These calculated values have been blurred a little, so none is exact

| Formula | Symmetry | Case | Theory | Charge-state transition level (−2/0) under the CBM [eV] |
|---|---|---|---|---|
| HfO2 | Pca21 | vacancy of O next to a vacancy of O | approximate HSE06 hybrid DFT | 0.42 |